{"compound": "SiAgSb4Te2Mo2", "space_group": "No. 156", "method": "ML-r²SCAN+rVV10", "L*": 76}
{"compound": "SnWCO", "space_group": "No. 160", "method": "ML-r2SCAN", "L*": 75}